Formula; Space group; Theory; Debye-averaged speed of sound [km/s]
Tb₂SnSe; #122; ML-r²SCAN+rVV10; 2.4
Sc2GaC; P63/mmc; ML-r2SCAN meta-GGA; 4.1
Ba₂LaIn₅Si₂; #139; ML-r2SCAN meta-GGA; 2.3
Hf₆Ag₃HIr₂O₁₆; #31; ML-r2SCAN meta-GGA; 2.9
RaYAgSe₃; #11; ML-r2SCAN meta-GGA; 2.2
Sr2MgZn4Sn3; P-4m2; ML-r2SCAN meta-GGA; 2.6
Se6H8CdClO3V; C2/c; ML-r²SCAN+rVV10; 1.7
Sr₃ScCu₄; #123; ML-r2SCAN meta-GGA; 2.3
AuSe₂F; #8; ML-r²SCAN+rVV10; 1.6
Zr₃Mn₄Sc₄; #71; ML-r2SCAN meta-GGA; 3.1
Zr₃Ta₂VMoRh₂; #139; ML-r2SCAN meta-GGA; 2.9
Mo₃Pd₅; #8; ML-r2SCAN meta-GGA; 3.2